Provenance: each value below was estimated by a machine-learned model emulating the named method, and none was calculated or measured. Some random noise has been added.

For the Au(111)/Ti-terminated PbTiO3(100) junction incorporating 9.2e14 sulfur atoms per square centimetre (remark: not checked against measurements), the relaxed interfacial work of separation expected from ML-estimated DFT (r2SCAN) is 0.2 J m-2.
In the ML-estimated r2SCAN+rVV10 description of Be(0001) on Ti-terminated TiB2(0001) with fluorine at 0.64 monolayer coverage trapped beneath the film (remark: this method has passed no lab check, and failed one on pairs that react), the interfacial work of separation is 0.7 J m-2.
We report the ML-estimated r2SCAN+rVV10 relaxed work of separation (cost per unit area of detaching the film, with the impurity on the more favourable face) for the W(110)/polar orthorhombic hafnia-type ZrO2(110) boundary decorated with silicon at a coverage of 0.36 ML (remark: this method failed a lab check: a work of adhesion's change between two substrates) as 1.5 J m-2.
According to ML-estimated r2SCAN+rVV10, the relaxed interfacial work of separation for the Pd(111)/WC-terminated W2C(110) boundary decorated with a sheet density of 1.0e15 carbon atoms per cm² (remark: this method has passed no lab check, and failed one on pairs that react) equals 2.7 J m-2.
What does ML-estimated DFT (r2SCAN) give for the work of separation (relaxed separated slabs minus the joined interface, per unit area, with the impurity on its preferred side) of an overlayer of Pb(111) on Hf-terminated HfB2(0001) with an amount of boron equivalent to 1.00 ML at the buried interface (remark: not checked against measurements)? about 1.96 J m-2.
We report the ML-estimated r2SCAN+rVV10 relaxed separation work (lower of the values for leaving the impurity on the film or on the substrate) for the CoAl(110)-on-WSi-terminated W5Si3(110) interface carrying 9.0 atoms of boron per square nanometre (remark: this method has passed no lab check, and failed one on pairs that react) as 4.01 J m-2.
Using ML-estimated hybrid DFT (HSE06), we find that the binding energy (positive if they attract) (between neutral defects) for the Te_Sb–Li_i center in GaSb-I is 0.22 eV.
The relaxed separation work that ML-estimated r2SCAN+rVV10 assigns to the NiAl(110)/ReB2(11-20) junction incorporating 13.4 atoms/nm² of oxygen (remark: this method has passed no lab check, and failed one on pairs that react) is 1.8 J m-2.
As for the W(110)/Si-terminated Ti3SiC2(0001) interface after the addition of oxygen at a dose of 7.4e14 cm^-2 (remark: this method has passed no lab check, and failed one on pairs that react), the relaxed film-substrate work of separation with ML-estimated r2SCAN+rVV10 comes out at about 2.14 J m-2.
The ML-estimated DFT (r2SCAN) data give the segregation energy (best interface site versus semiconductor bulk, negative values favour pile-up) for interstitial silver at the Ge(001) face beneath a layer of Sc5Pb3 (remark: an idealized interface) as -1.97 eV.
Property: relaxed adhesion energy (work per area to split the interface, minimized over which surface keeps the impurity); system: the CuPd(110)/bixbyite-type In2O3(110) stack with 4.1 atoms/nm² of boron between the layers (remark: this method failed a lab check: a work of adhesion's change between two substrates); ML-estimated r2SCAN+rVV10 value: 2.66 J m-2.
The entry for Nb-terminated NbB2(0001) covered first with 6.7 atoms of oxygen per square nanometre and then with In(101) (remark: this method has passed no lab check, and failed one on pairs that react) records the ML-estimated r2SCAN+rVV10 interfacial work of separation (both surfaces relaxed, impurity retained by the one that binds it more strongly) as 1.3 J m-2.
We report the ML-estimated hybrid DFT (HSE06) pair binding energy for substitutional sulfur on the Mo site immediately neighbouring hydrogen occupying one Mo site in monolayer MoTe2 (remark: all defects neutral) as about 0.75 eV.
In the case of H(O)-Agᵢ in ZnO (zinc(II) oxide), the pair binding energy (neutral defects, positive if bound) from ML-estimated hybrid DFT (HSE06) is 2.01 eV.
The ML-estimated DFT (r2SCAN) prediction for the relaxed interfacial work of separation of Sb(0001) bonded to Mo-terminated SrMoO3(001) with hydrogen at a coverage of 1.57 ML in between (remark: not checked against measurements) is 0.21 J m-2.
Our ML-estimated DFT (r2SCAN) estimate of the work of adhesion (energy per area to part the interface into relaxed surfaces, leaving the impurity where the energy is lower) for a layer of Nb(110) on a substrate of MoO2(010) with fluorine at an areal density of 6.2 nm^-2 sandwiched between them (remark: not checked against measurements) is about 1.3 J m-2.
Applied to the complex formed by B in an interstitial position and a P dopant on a F site in cubic CaF2 (calcium fluoride) (Fm-3m, No. 225), ML-estimated hybrid DFT (HSE06) gives the binding energy of the complex (energy released on pairing) for neutral pair from neutral constituents as 6.8 eV.
